Approximate values from a learned model (not simulated directly)

crystal & space group & case & method & remark & result \\
\hline
La(001) in contact with Ti-ended Ti$_{2}$SC(0001) & - & - & ML-r2SCAN+rVV10 & this method failed a lab check & reversible work per unit area to separate the interface into two free surfaces 2.64 J m-2 \\
glassy Co$_{0.4}$Fe$_{0.25}$Si$_{0.19}$B$_{0.16}$ & - & - & ML-r²SCAN & a learned potential made the glass & dens. 7.22 g/cm³ \\
InLaRh$_{8}$Zn$_{2}$ & P$\bar{1}$ & - & ML-r²SCAN & - & E$_{f}$ -0.34 eV per atom \\
CuNi$_{2}$ & Fd$\bar{3}$m & paired Cu-on-Ni and Ni-on-Cu antisites, charge: 0 & ML-r²SCAN & - & formation energy of a pair of neighbouring anti-site defects 0.03 eV \\
As$_{6}$O$_{24}$SrTh$_{4}$ & I$\bar{4}$m2 & neutral vacant O site, O-rich & ML-r²SCAN & - & formation enthalpy 2.27 eV \\
monolayer Bi2Te3 on Pt(100) & - & - & ML-r2SCAN+rVV10 & - & unrelaxed work of separation W$_{sep}$ 2.55 J m-2 \\
IO$_{6}$PbRh & P$\bar{1}$ & - & ML-r²SCAN & - & bulk modulus B$_{0}$ 90 GPa \\
BaO$_{8}$P$_{2}$Sn & C2/m & Gd-for-Sn substitution & ML-HSE06 & further charges may be stable; 4f levels left out & donor level (1+/0) above E$_{v}$ 0.36 eV \\